Every entry in this file is a machine-learned estimate of what the listed functional would return, not a calculated or measured result. Some random noise has been added.

The ML-estimated HSE06 functional places the pair stabilization energy (energy saved by combining two neutral defects into a neutral complex) for substitutional Bi on the S site directly beside the P_Mo substitutional defect in monolayer MoS2 at about 1.1 eV.
The ML-estimated HSE06 prediction for the neutral-pair binding energy (positive when the pair is more stable than its separate neutral parts) of a complex of Fe substituting for In and Re on the In sublattice at nearest-neighbour separation in InGaAs2 is 0.71 eV.
For SnO (P4/nmm) with the Hf-on-Sn substitution sitting right next to a single Li interstitial, ML-estimated HSE06 gives the binding energy (separated minus paired, all defects neutral) as 0.2 eV.
Based on ML-estimated HSE06, the pair binding strength (energy by which the neutral pair lies below its separate neutral constituents) for one Fe atom in an interstitial position and substitutional Re on the Zr site side by side in zircon, ZrSiO4 is estimated at 5.18 eV.
ML-estimated HSE06 puts the binding energy (cost of moving the two defects far apart, all species neutral) for an extra Sc atom between lattice sites and Bi on the O sublattice in adjacent positions in the litharge-type SnO lattice at about 0.0 eV.
The ML-estimated HSE06 functional places the association energy (energy released on pairing, with all species neutral) for the Cr interstitial next to H occupying one N site in GaN (P63mc) at about 3.1 eV.
We consider the first-neighbour pair formed by As substituting for N and Zn substituting for B in BN (F-43m), for which the ML-estimated HSE06 binding energy (separated minus paired, all defects neutral) is about 0.7 eV.
Here the defect-defect binding energy for the first-neighbour pair formed by substitutional Sb on the B site and a single Al interstitial in cubic BN (remark: all defects neutral) is given by ML-estimated HSE06 as about -0.47 eV.
With ML-estimated HSE06, the pair dissociation energy (energy needed to split the neutral pair into isolated neutral defects) for a single Co atom replacing W and one Ni atom in place of a host W atom in adjacent positions in the monolayer WS2 lattice is 1.06 eV.
With ML-estimated HSE06, the complex binding energy (sum of the two neutral formation energies minus that of the neutral pair) for a complex of the C_Mo substitutional defect and substitutional Si on the Mo site at nearest-neighbour separation in monolayer MoS2 is 1.5 eV.
